Machine-learning estimates, not calculations

| Crystal | Symmetry | System | Method | Remark | Result |
|---|---|---|---|---|---|
| HfZrO4 | Pc | Ca on Zr's site next to F on O's site, an ordered alloy | estimated hybrid DFT (HSE06) | - | binding energy E_b (Ca_Zr^× + F_O^• -> (Ca_Zr–F_O)^•, positive = bound) 0.53 eV |
| ZB gallium monoarsenide | - | Cu_Ga–F_i pair | ML-estimated hybrid DFT (HSE06) | - | binding energy E_b (Cu_Ga^× + F_i′ -> (Cu_Ga–F_i)′, positive = bound) 0.53 eV |
| 3C-carborundum | #216 | P_C–Sb_Si pair | ML-predicted hybrid DFT (HSE06) | - | binding energy E_b (neutral pair from neutral constituents, positive = bound) -0.54 eV |
| elemental silicon-I | - | F_i–Na_i pair | ML-predicted hybrid DFT (HSE06) | shallow levels aren't counted | charge-state transition level (2+/0) referenced to the VBM 0.32 eV |